# Neural-network predictions (not first-principles results)

Formula, Space group, Functional, Result
La2Cu2TeO8, I-42d, ML-r2SCAN, universal anisotropy index 0.41
ordered Hg0.5Mg0.5S, P-4m2, ML-r2SCAN, largest longitudinal e 0.53 C/m²